Values estimated by a neural network for possibly hypothetical materials (not first-principles results):

When CrAsO₄ (Cmmm, #65) is calculated with ML-r2SCAN+U, with HSE06's ε∞, the static permittivity is 11.8.